These calculated values have been blurred a little, so none is exact

With approximate r²SCAN, we obtain for Ca migration by the interstitial mechanism in ZnO [P63mc] (wurtzite, charge +2) (remark: In r2SCAN a form with the displaced host atom further from the guest, or the host further rearranged, lies up to 0.3 eV below the lowest compact form) a barrier to migration along the (0 0 1) plane of 0.46 eV. With approximate r²SCAN, we obtain for Li migration by the interstitial mechanism in Y2O3 [Ia-3] (bixbyite, charge +1) a migration energy (Em) for three-dimensional transport of 1.05 eV. With approximate HSE06, we obtain for Arᵢ migration in zinc blende BN [F4̄3m, #216] (neutral charge state) a migration energy (Em) for three-dimensional transport of 0.83 eV. Calculations on Hᵢ migration in cuprite Cu₂O [Pn3̄m, #224] (1- charge state) with approximate HSE06 (remark: The lowest form's or the saddle's largest moves, in the smaller cell and then in HSE06, add up to over 0.8 Å, so HSE06's value is less sure) yield a migration energy (Em) for three-dimensional transport of 0.45 eV. Calculations on diffusion of the O_S-V_S complex in zinc blende ZnS [F4̄3m, #216] (neutral charge state) with approximate r²SCAN yield a migration energy (Em) for three-dimensional transport of 2.21 eV. With approximate r²SCAN, we obtain for Cu migration by the interstitial mechanism in HfSiO4 [I41/amd] (zircon-type, charge +2, unpaired electrons: 1) a migration energy barrier along the [0 0 1] direction of 0.43 eV. Calculations on Bᵢ migration in diamond-cubic Si [Fd3̄m, #227] (1+ charge state) with approximate r²SCAN yield a migration energy (Em) for three-dimensional transport of 0.21 eV. Calculations on As migration by the interstitial mechanism in HfO2 [Pca21] (polar orthorhombic, charge -1) with approximate HSE06 yield a migration energy barrier along the [1 0 0] direction of 0.25 eV. With approximate r²SCAN, we obtain for Pᵢ migration in rutile GeO₂ [P4₂/mnm, #136] (5+ charge state) (remark: r2SCAN's barrier changed by +0.40 eV from the smaller supercell to the larger, so it may not be converged in the cell's size) a migration energy barrier along the [0 0 1] direction of 2.01 eV. Calculations on Geᵢ migration in 3C-SiC [F4̄3m, #216] (neutral charge state) with approximate r²SCAN yield a migration energy (Em) for three-dimensional transport of 1.51 eV. Calculations on N migration by the vacancy mechanism in Al2O3 [R-3c] (corundum, on O's site, paired with a vacancy of O, charge -1) with approximate HSE06 (remark: At the highest saddle the closed shell isn't the lowest electronic state) yield a migration energy (Em) for three-dimensional transport of 4.91 eV. With approximate HSE06, we obtain for K migration by the interstitial mechanism in GaAs [F-43m] (zinc-blende, charge +1) a migration energy (Em) for three-dimensional transport of 1.55 eV. Calculations on vacancy-mediated vanadium diffusion on the Cu sublattice in fcc Cu [Fm3̄m, #225] with approximate r²SCAN yield a migration energy (Em) for three-dimensional transport of 0.17 eV. Calculations on Nᵢ migration in zinc blende InP [F4̄3m, #216] (neutral charge state, unpaired electrons: 1) with approximate HSE06 (remark: In r2SCAN, at the highest saddle, a mostly filled level lies 0.20 eV above the host's conduction edge, so with that method's gap the defect may not hold this charge there) yield a migration energy (Em) for three-dimensional transport of 1.58 eV. Calculations on Asᵢ migration in bulk 2H-MoS₂ [P6₃/mmc, #194] (neutral charge state, unpaired electrons: 1) with approximate r²SCAN (remark: r2SCAN's barrier changed by -0.16 eV from the smaller supercell to the larger, so it may not be converged in the cell's size; By r2SCAN's final energies the form with 3 unpaired electrons is 0.04 eV lower, but its own barrier failed a test) yield a barrier to migration along the (0 0 1) plane of 0.09 eV. With approximate HSE06, we obtain for Taᵢ migration in orthorhombic YF₃ [Pnma, #62] (5+ charge state) (remark: The lowest form's or the saddle's largest moves, in the smaller cell and then in HSE06, add up to over 0.8 Å, so HSE06's value is less sure) a migration energy barrier along the [0 1 0] direction of 1.26 eV. Calculations on Auᵢ migration in zinc blende ZnTe [F4̄3m, #216] (1+ charge state) with approximate r²SCAN (remark: The lowest form's or the saddle's largest moves, in the smaller cell and then in HSE06, add up to over 0.8 Å, so HSE06's value is less sure) yield a migration energy (Em) for three-dimensional transport of 0.34 eV. Calculations on Mnᵢ migration in zinc blende ZnSe [F4̄3m, #216] (1+ charge state, unpaired electrons: 4) with approximate r²SCAN yield a migration energy (Em) for three-dimensional transport of 1 eV. Calculations on Ruᵢ migration in garnet Al₅Y₃O₁₂ [Ia3̄d, #230] (4+ charge state, unpaired electrons: 2) with approximate r²SCAN (remark: In r2SCAN a form with the displaced host atom further from the guest, or the host further rearranged, lies up to 0.2 eV below the lowest compact form) yield a migration energy (Em) for three-dimensional transport of 1.9 eV. Calculations on Bᵢ migration in α-quartz SiO₂ [P3₂21, #154] (1- charge state) with approximate HSE06 (remark: The r2SCAN search in the smaller supercell gave a path whose top lies 0.4 eV above this path's highest saddle in that same cell) yield a migration energy (Em) for three-dimensional transport of 2.6 eV. With approximate r²SCAN, we obtain for Ge migration by the interstitial mechanism in WS2 [P63/mmc] (bulk 2H, charge 0) (remark: r2SCAN's barrier changed by -0.12 eV from the smaller supercell to the larger, so it may not be converged in the cell's size) a barrier to migration along the (0 0 1) plane of 1 eV. Calculations on Crᵢ migration in rutile SnO₂ [P4₂/mnm, #136] (3+ charge state, unpaired electrons: 3) with approximate r²SCAN (remark: By the program's test, r2SCAN's top is a crossing of two electronic states, and not a smooth saddle) yield a migration energy barrier along the [0 0 1] direction of 1.49 eV. Calculations on Cᵢ migration in bixbyite Sc₂O₃ [Ia3̄, #206] (4+ charge state) with approximate r²SCAN yield a migration energy (Em) for three-dimensional transport of 2.27 eV. With approximate r²SCAN, we obtain for Re migration by the vacancy mechanism in Co [P63/mmc] (hcp, on Co's site, paired with a vacancy of Co) a migration energy (Em) for three-dimensional transport of 0.99 eV. Calculations on diffusion of the Ga_B-V_B complex in zinc blende BAs [F4̄3m, #216] (3- charge state) with approximate HSE06 (remark: The r2SCAN search in 216 sites also met a path whose top is at only about 3.4 eV) yield a migration energy (Em) for three-dimensional transport of 3.58 eV. With approximate HSE06, we obtain for Mgᵢ migration in rutile TiO₂ [P4₂/mnm, #136] (2+ charge state) a migration energy barrier along the [0 0 1] direction of 0.1 eV. Calculations on Coᵢ migration in rhombohedral YOF [R3̄m, #166] (1+ charge state, unpaired electrons: 2) with approximate r²SCAN (remark: In r2SCAN the search met a form with two or more host atoms on other elements' sites, 1.6 eV under the path's top) yield a barrier to migration along the (0 0 1) plane of 2.43 eV. Calculations on Ta migration by the interstitial mechanism in SnO [P4/nmm] (tetragonal, charge +3) with approximate HSE06 (remark: r2SCAN's barrier changed by +0.70 eV from the smaller supercell to the larger, so it may not be converged in the cell's size) yield a barrier to migration along the (0 0 1) plane of 2.09 eV.